ML-DD-r2SCANH gives monoclinic BaTbAgO₃ in C2/m (remark: 4f levels left out) a DD-r2SCANH minimum direct gap minus fundamental gap of 0.151 eV. ML-DD-r2SCANH with spin-orbit coupling gives orthorhombic K₂Pt₃S₄ in Cmc2₁ a DD-r2SCANH minimum direct gap minus fundamental gap of 0.067 eV. ML-DD-r2SCANH with spin-orbit coupling predicts that monoclinic Ti₇Si₁₆TeO₄₈ in P2 has a DD-r2SCANH minimum direct gap minus fundamental gap of 0.016 eV. ML-DD-r2SCANH with spin-orbit coupling gives triclinic ThZr₂BeSe₂O₁₁ in P-1 a DD-r2SCANH minimum direct gap minus fundamental gap of 0.055 eV. ML-DD-r2SCANH with spin-orbit coupling predicts that rhombohedral Pr₂MgTiO₆ in R3 (remark: 4f levels left out) has a DD-r2SCANH minimum direct gap minus fundamental gap of 0.035 eV. ML-DD-r2SCANH with spin-orbit coupling gives trigonal Ca₂Mg(CO₃)₃ in P-3c1 a DD-r2SCANH minimum direct gap minus fundamental gap of 0.129 eV. ML-DD-r2SCANH with spin-orbit coupling gives monoclinic YSc₃As₄ in P2/c a DD-r2SCANH minimum direct gap minus fundamental gap of 0.387 eV. ML-DD-r2SCANH with spin-orbit coupling predicts that LiScO2 in Fd-3m has a DD-r2SCANH minimum direct gap minus fundamental gap of 0.000 eV.